# Neural-network predictions for materials that may not exist (not calculations)

ML-r2SCAN+rVV10 and r2SCAN gives YAgTeSe (P6$_3$mc, no. 186) a polaronic hole mass of 0.53 m_e.